Estimates only: a machine-learned model predicted what each named method would give, and no value below is a calculation or measurement. Some random noise has been added.

For the best-site segregation energy for an extra Cu atom between lattice sites at an interface site in the amorphous Y2O3/Si(001) stack (remark: an idealized interface; a learned potential made the glass), the ML-predicted r2SCAN value is 0.0 eV.
What does ML-predicted r2SCAN give for the segregation energy (minimum dopant energy over interface sites minus its energy within the semiconductor) of an extra Cr atom between lattice sites where NiSi meets Ge(111) (remark: an idealized interface)? about -2.43 eV.
Applied to interstitial Zr sitting between the CuAl film and the Si(001) surface (remark: an idealized interface), ML-predicted r2SCAN gives the interface segregation energy (lowest-energy interface site minus semiconductor bulk site) as -2.5 eV.
The value we adopt for the ML-predicted r2SCAN bulk-to-interface transfer energy (dopant energy at the best interface site minus that in the semiconductor) of an interstitial vanadium atom where Gd meets SiGe(110) (remark: an idealized interface) is -3.3 eV.
For Ag at an interstitial site placed at the FeGe-on-Ge(110) interface (remark: an idealized interface), the solute segregation energy (energy with the dopant at its preferred interface site less that with it in the semiconductor) expected from ML-predicted r2SCAN is -1.6 eV.
ML-predicted r2SCAN best-site segregation energy for interstitial F at the Si(110) face beneath a layer of Ti2Cu3 (remark: an idealized interface): -1.09 eV.
The segregation energy (negative when the best interface site is more stable than a site inside the semiconductor) for one Mg atom in place of a host Si atom at the interface of SiGe(001) with an overlayer of ZrPt3 (remark: an idealized interface), according to ML-predicted r2SCAN, is -1.2 eV.
The ML-predicted r2SCAN number for the solute segregation energy (energy with the dopant at its preferred interface site less that with it in the semiconductor) of an extra F atom between lattice sites located at the SiGe(001)/VIr boundary (remark: an idealized interface) is -0.75 eV.
Evaluating the interface segregation energy (lowest-energy interface site minus semiconductor bulk site) for the Ta2Si/Si(001) heterointerface hosting Sb substituting for Si (remark: an idealized interface) with ML-predicted r2SCAN gives -0.18 eV.
Method: ML-predicted r2SCAN; property: segregation energy (best interface site versus semiconductor bulk, negative values favour pile-up); structure: one Nb atom in an interstitial position at the interface of amorphous Al0.6Si0.4O1.7 on Si(001) (remark: an idealized interface; a learned potential made the glass); value: -0.21 eV.
The best-site segregation energy (interface minus semiconductor interior) obtained with ML-predicted r2SCAN for the Al_Si substitutional defect at the junction of Sr and Si(110) (remark: an idealized interface) is -1.1 eV.
Here the solute segregation energy (energy with the dopant at its preferred interface site less that with it in the semiconductor) for the WGe2/Si(111) interface with interstitial Cu (remark: an idealized interface) is given by ML-predicted r2SCAN as -1.3 eV.
The ML-predicted r2SCAN prediction for the bulk-to-interface segregation energy of In on the Si sublattice at the Al/SiGe(110) interface (remark: an idealized interface) is -0.6 eV.
This section concerns N at an interstitial site sitting between the PtSi film and the Ge(111) surface (remark: an idealized interface), whose dopant segregation energy (positive if the dopant prefers the semiconductor interior to every interface site) in ML-predicted r2SCAN is -1.31 eV.
Turning to an extra Au atom between lattice sites at the interface that Si(110) forms with W (remark: an idealized interface), the ML-predicted r2SCAN segregation energy amounts to -2.90 eV.
ML-predicted r2SCAN puts the best-site segregation energy (interface minus semiconductor interior) for an interstitial Ti atom placed at the LaSi2 (ThSi2 type)-on-SiGe(110) interface (remark: an idealized interface) at about -1.6 eV.
For the Ni2Ge/Si(110) interface with Sn on a host lattice site (remark: an idealized interface), the best-site segregation energy (interface minus semiconductor interior) expected from ML-predicted r2SCAN is about -0.51 eV.
When a substitutional S atom at the TiN/Si(111) interface (remark: an idealized interface) is treated with ML-predicted r2SCAN, the interfacial segregation energy (energy at the preferred interface site, taking the semiconductor interior as zero) is -3.0 eV.
